Rough figures, taken from calculations and perturbed at random.

Applied to Cu hopping between interstitial positions in ordered ferroelectric HfZrO₄ (q=+2, unpaired electrons: 1), approximate DFT (r2SCAN) gives the (0 1 0) in-plane migration barrier (upper bound) as about 2.07 eV.
This section concerns Si₀.₅Ge₀.₅ contacted by amorphous Ti₀.₅₀(Si,Ge)0.50 with gallium substituted for germanium at site 11 of the film (adjacent to 4 Ti, 2 Ge and 1 Si, wide sample 4), whose change in n-type Schottky barrier height in approximate HSE06 with spin–orbit coupling is about 0.01 eV.
Note on Sn_Hf–Cuᵢ in m-HfO₂: metastable (-/2-) level relative to the valence band maximum with approximate hybrid DFT (HSE06) is 5.13 eV.
Within the approximate DFT (r2SCAN) approximation, the segregation energy from bulk GaAs for tin substituted for gallium or indium at the interface between In₀.₅Ga₀.₅P and the GaAs(001) substrate (1.56×10¹⁴/cm²) takes the value -0.09 eV.
For the migration energy in the (0 0 1) plane of La hopping between interstitial positions in rhombohedral YOF (q=+3) (remark: In r2SCAN the search met a form with two or more host atoms on other elements' sites, 3.7 eV under the path's top), approximate DFT (r2SCAN) yields about 4.0 eV.
In this work, the conduction band step from Ba₅Nb₄O₁₅ to BiO₂ for C2/c BiO₂ (100) on top of P3̄m1 Ba₅Nb₄O₁₅ (0001) at the approximate r²SCAN+rVV10 with HSE06 band edges level is about -2.08 eV.
The predicted pair binding energy ((Ta_W–V_W)⁻ formed from Ta_W⁻ + V_W⁰, isolated defects minus complex) for Ta_W–V_W in 2H-WSe₂ (P6₃/mmc), using approximate DFT (r2SCAN), is 0.5 eV.
Method: approximate r²SCAN with HSE06 band edges; property: Schottky barrier Φn; structure: NbB on Ge(111) (remark: this method failed its lab check); value: 0.59 eV.
For the (-/2-) level relative to the valence band maximum of B_N–Be_B in h-BN, approximate hybrid DFT (HSE06) yields about 4.83 eV.
The approximate DFT (r2SCAN) upper limit on E_mig for 3D diffusion for Sn hopping between interstitial positions in hexagonal La₂O₃ (q=+4) is about 2.68 eV.
Checked the approximate r²SCAN+rVV10 interfacial work of separation for F4̄3m ScPtSb (110) on top of F4̄3m ScNiBi (110) and got about 3.25 J/m².
Estimated Em along [0 0 1] for As migration by the vacancy mechanism in Si3N4 (P63/m, β-phase, on N's site, paired with a vacancy of N, charge +1) (approximate hybrid DFT (HSE06)): 5.27 eV.
At the approximate DFT (r2SCAN) level, the free energy of grain boundary segregation for In dissolved in Co at 800 K is -1.08 eV.
The interfacial work of separation that approximate r²SCAN+rVV10 assigns to I4/mmm WSi2(101) on R3m MoS2(0001) (remark: this method failed a lab check: work of separation) is about 0.63 J/m².
